crystal  theory  remark  zero-frequency dielectric constant
non-crystalline Si58N34H8 (2.273 g/cc)  ML-r²SCAN  a learned potential made the glass  10.8
amorphous Zr51Ta27La22 oxide  ML-r²SCAN  a learned potential made the glass  22.9
non-crystalline (MgO)0.503(SiO2)0.354(La2O3)0.143  ML-r²SCAN  a learned potential made the glass  12.4
non-crystalline (SiO2)0.78(Ta2O5)0.22  ML-r²SCAN  a learned potential made the glass  7.11
non-crystalline In12Ge41Se47 (at.%)  ML-r²SCAN  a learned potential made the glass  24.3
non-crystalline As32Sb18Se50 (at.%)  ML-r²SCAN  a learned potential made the glass  17.2
non-crystalline Ga24In6As25Se45 (at.%)  ML-r²SCAN  a learned potential made the glass  13.8
non-crystalline Hf0.71Al0.19Sc0.1O1.396N0.306  ML-r²SCAN  a learned potential made the glass  19.3